Estimates from a network trained on simulations for known or invented materials:

ML-r2SCAN gives beta-sodium bisulfate a highest phonon frequency of 3253 cm-1.

ML-r2SCAN shifted to the HSE06 gap predicts that Al3Si2P3 (R3m, rhombohedral) has an efficiency of an ideal solar cell 0.5 μm thick by direct absorption of 8.5 %.

ML-r2SCAN gives BaMgPdGa2 (Imm2) a sunlight absorbed by an opaque piece of 38.2 %.

ML-r2SCAN+U predicts that DyMn5Cu3TeO14 (I-4m2, tetragonal) has a rms Fermi velocity of 2.18 ×10⁵ m/s.